ZrOs2 in contact with gallium arsenide (001) / ML-r2SCAN with HSE06 band edges (remark: this method failed a lab check) / n-SBH 0.50 eV